Surrogate-model predictions

Compound & Functional & Remark & Work of separation [J/m²] \\
\hline
MoB2(01-12) covered by TaSb2(20-1) & ML-r2SCAN+rVV10 & - & 2 \\
KMgH3(110) covered by LaPt2(110) & ML-r2SCAN+rVV10 & this method failed a lab check: work of separation & 1.6 \\